ML estimates for materials that may not exist (not calculations)

Task: estimate the ML-r2SCAN result for CoO2 (Pnnm, no. 58).
Answer: largest gap in the phonon spectrum 29 cm-1

Q: What does ML-r2SCAN give for CaN (C2/m) (at 300 K)?
A: The heat capacity at constant volume (Cv) is 2.1 MJ/(m³ K).

Task: estimate the ML-r²SCAN + SOC result for DyYNa2S4 (P2/m, no. 10) (remark: 4f levels left out).
Answer: bandgap (r2SCAN, SOC included) 2.5 eV

Q: What does ML-r²SCAN+rVV10 and r²SCAN give for C7H5Br2NS (P21/c, no. 14)?
A: The IIR of the strongest band is 652 km/mol.

Q: What does ML-r²SCAN+U give for CoGa(BF4)F2 (C2)?
A: The stiffness matrix element C44 is 9 GPa.

Task: estimate the ML-HSE06 result for BaBe5Te3S3 (C2/m).
Answer: birefringence 0.11

Task: estimate the ML-r2SCAN result for Ru2ZrO5 (C2/c, no. 15).
Answer: volume magnetization μ0M 0.00 T

Q: What does ML-r2SCAN give for SnSc2SrP (P4/nmm, no. 129)?
A: The formation energy with SOC is -1.1 eV atom⁻¹.

Task: estimate the ML-r²SCAN+rVV10 result for C7H12Br3CuNO (P-1, no. 2).
Answer: c-axis electron effective mass 8 m0

Task: estimate the ML-r²SCAN with HSE06 band edges result for Al on Zn's site in ZnO (F-43m) (in the growth that favours it most) (remark: further charges may be stable).
Answer: charge-state +1 formation energy (EF at the VB maximum) -2.3 eV

Q: What does ML-r2SCAN give for Pt2YSr (Amm2, no. 38)?
A: The stiffness matrix element C44 is 31 GPa.

Q: What does ML-r2SCAN give for CaZnPS5H (P212121, no. 19)?
A: The elastic modulus is 42 GPa.